Surrogate-model predictions for real and hypothetical materials.

Calculations on Si2N2O (010) (sinoite type) covered by Cd (0001) with ML-r2SCAN+rVV10 with HSE06 band edges yield an electron barrier of 4.14 eV.
With ML-r2SCAN with hybrid band edges, we obtain for GaN with a Be0.5Zr0.5O0.91N0.39 overlayer (remark: a learned potential made the glass; this method failed a lab check) an electron barrier of 1.03 eV.
Calculations on bilayer NbSe4I with ML-r2SCAN+rVV10 (remark: this method failed a lab check) yield a work of separation of 0.269 J/m².
Calculations on a (100)-oriented surface of tetragonal ScTa4Rh4 [I4/m] with ML-r2SCAN+rVV10 yield a work function of 3.92 eV.
With ML-HSE06, we obtain for tetragonal Fr3MnH5 [I4/mcm] an estimated band gap of 3.26 eV.
Calculations on Pd0.43Ti0.25Zr0.21Mg0.11 glass with ML-r²SCAN (remark: a learned potential made the glass) yield a formation energy of -0.43 eV/atom.
Calculations on monoclinic SrGdMgRuO6 [Pc] with ML-r2SCAN, quasi-harmonic to first order yield a mean linear thermal expansion at 300 K by r2SCAN of 8.2 10⁻⁶/K.
With ML-r2SCAN with HSE06 band edges, we obtain for fluorine at the oxygen position (FO) in rhombohedral CaAl2O(BO3)2 [R-3c] (in the growth that favours it most) (remark: further charges may be stable) a formation energy with Fermi level in mid gap of 0.80 eV.
Calculations on tetragonal Cr2Al [I4/mcm] with ML-r²SCAN yield a plasma frequency of 2.07 eV.
Calculations on tetragonal InP2 [P4_12_12] with ML-r²SCAN yield an energy of formation of -0.16 eV/atom.
With ML-r²SCAN, we obtain for triclinic Mg2SnW2O8 [P-1] a hole mass of 3.6 m_e.
Calculations on tetragonal ZrPt2Pd [P4/mmm] with ML-r²SCAN yield a plasma frequency of 2.54 eV.
With ML-HSE06 + spin-orbit coupling, we obtain for the InAs/In0.75Ga0.25As0.375Sb0.625 interface, (001) orientation, at the in-plane lattice constant of InP (remark: this method failed a lab check) an electron barrier from the first layer into the second of 0.44 eV.
With ML-r2SCAN+U, we obtain for orthorhombic Ca3FeGe2O8 [Pmc2_1] a hole mass of 23.2 m_e.
Calculations on tetragonal HoSc4Mg5 [P4/mmm] with ML-r²SCAN yield a plasma frequency of 3.22 eV.
With ML-r²SCAN, we obtain for hexagonal Ni3Cr2Ge3 [P6_3/mcm] a plasma frequency of 2.28 eV.
With ML-r2SCAN with HSE06's shift, we obtain for Hf0.4La0.31Ti0.21Y0.08O1.805 glass (remark: a learned potential made the glass; this method failed a lab check) an estimated Tauc gap of 4.57 eV.
Calculations on a dilute solid solution of tellurium in hexagonal C (carbon) [P6_3/mmc] with ML-r2SCAN+rVV10 yield a heat of solution from its element of 7.35 eV.
Calculations on a (221)-oriented surface of cubic LiBr (lithium bromide) [Fm-3m] with ML-r2SCAN+rVV10 yield an ionization energy of 6.98 eV.
With ML-r2SCAN+rVV10 with HSE06 band edges, we obtain for α-BaCu2S2 (100)/hexagonal InN (10-10) a valence offset (film less substrate) of 0.72 eV.
Calculations on cubic Nb3Pt (111) with a cubic KCl (100) overlayer with ML-r2SCAN+rVV10 (remark: this method failed a lab check) yield a work of separation of 0.83 J/m².
With ML-r²SCAN, we obtain for a dilute solid solution of tungsten in hexagonal Ru (ruthenium) [P6_3/mmc] a heat of solution from its element of -0.19 eV.
Calculations on a (021)-oriented surface of orthorhombic Bi2O3 (bismuth oxide) [Pbca] with ML-r²SCAN yield an ionization energy of 5.11 eV.
Calculations on tetragonal AlWPd4 [P4/mmm] with ML-r²SCAN yield a bulk modulus of 202 GPa.
Calculations on antisite antimony on the aluminum sublattice (SbAl) in rhombohedral InAlSb2 [R3m] with ML-r2SCAN with HSE06 band edges (remark: further charges may be stable) yield a transition level above valence band (+1/0) of 0.61 eV.
Calculations on Ni2Ga3 on ZnO(10-10) with ML-r2SCAN with HSE06 band edges (remark: this method failed a lab check) yield an electron barrier of 0.02 eV.
With ML-r2SCAN+rVV10, we obtain for double-layer Bi2Te2Se (remark: this method failed a lab check) a work of separation of 0.294 J/m².
With ML-RPBE, we obtain for a (100)-oriented surface of monoclinic LaScNi4As4 [C2/m] an adsorption energy of Cl by RPBE of -1.67 eV.
Calculations on B0.48P0.52 glass (mass density 2.637 g cm⁻³) with ML-r²SCAN (remark: a learned potential made the glass) yield a static dielectric constant of 19.2.
Calculations on LiCuIn2Se4 [I-4] with ML-r2SCAN and r2SCAN+rVV10 yield a static permittivity of 10.3.
With ML-HSE06 + spin-orbit coupling, we obtain for the In0.3125Ga0.6875As0.75Sb0.25/Cd0.1875Mg0.8125S0.125Se0.875 interface, (001) orientation, at the in-plane lattice constant of MgSe (remark: this method failed a lab check) an electron barrier from the first layer into the second of 0.64 eV.
With ML-r2SCAN+rVV10 with HSE06 band edges, we obtain for cubic MgSe (100)/hexagonal PrBr3 (11-20) (remark: 4f levels left out) a valence offset (film less substrate) of 2.55 eV.